Surrogate-model predictions

Compound & Theory & Remark & Interface separation energy [J/m^2] \\
\hline
Li2Te(110) with a MoO3(100) overlayer & ML-r2SCAN+rVV10 & - & 0.5 \\
fcc Co(110) with a CuTe(001) overlayer & ML-r2SCAN+rVV10 & - & 1.5 \\
Nb3Sn(111) with a TaO2(100) overlayer & ML-r2SCAN+rVV10 & - & 2 \\
Cmcm Pd3S(110) on P4/mmm FeNi(001) & ML-r2SCAN+rVV10 & - & 3.7 \\
LiZnP(110) with a BaSnO3(100) overlayer & ML-r2SCAN+rVV10 & - & 1.4 \\
TiAl(110) with a Ti(10-10) overlayer & ML-r2SCAN+rVV10 & - & 3.8 \\
Sr3Sn2O7(100) with a RbTmO2(0001) overlayer & ML-r2SCAN+rVV10 & - & 0.4 \\
AlB2-type YSi2(10-10) with an YB2(11-20) overlayer & ML-r2SCAN+rVV10 & - & 2.6 \\
ThO2(110) with a TiSi2(111) [Fddd] overlayer & ML-r2SCAN+rVV10 & this method failed a lab check: work of separation & 1 \\
monoclinic HfO2(10-1) with a Fe2B(001) overlayer & ML-r2SCAN+rVV10 & this method failed a lab check: work of separation & 1.7 \\
NaBr(110) with an Ag(100) overlayer & ML-r2SCAN+rVV10 & this method failed a lab check: work of separation & 0.5 \\
Sr3SnO(100) with a Co2MnAl(100) overlayer & ML-r2SCAN+rVV10 & - & 2 \\
ZrS2(0001) with a Fe2B(101) overlayer & ML-r2SCAN+rVV10 & this method failed a lab check: work of separation & 1.2 \\
CuCl(100) with a Ca3Ti2O7(100) overlayer & ML-r2SCAN+rVV10 & - & 1 \\
TlF(100) with an YAg(110) overlayer & ML-r2SCAN+rVV10 & this method failed a lab check: work of separation & 0.8 \\
Fd-3m Ti2C(111) on Fm-3m NdTe(100) & ML-r2SCAN+rVV10 & - & 2.2 \\
ZnRh2O4(100) with a Ba3P4(110) overlayer & ML-r2SCAN+rVV10 & - & 2.4 \\
BiGaO3(001) with a Cr5B3(101) overlayer & ML-r2SCAN+rVV10 & this method failed a lab check: work of separation & 2.4 \\
Fd-3m LaNi2(110) on I4/mcm CsN3(110) & ML-r2SCAN+rVV10 & this method failed a lab check: work of separation & 0.4 \\
NaYS2(10-14) with a NbAs(001) overlayer & ML-r2SCAN+rVV10 & this method failed a lab check: work of separation & 1.2 \\
Li3Sb(111) with an In(110) overlayer & ML-r2SCAN+rVV10 & this method failed a lab check: work of separation & 0.7 \\
TiTc(111) with a TaMoN(001) overlayer & ML-r2SCAN+rVV10 & - & 3.1 \\
MnBi(10-10) with a TiSi2(010) [Cmcm] overlayer & ML-r2SCAN+rVV10 & - & 1.7 \\
Cu2SnTe3(121) with a hexagonal NbN(10-11) overlayer & ML-r2SCAN+rVV10 & - & 2.3 \\